At the ML-HSE level, Mg2PbSe4 [Pnma] shows an estimated least direct gap of 1.62 eV.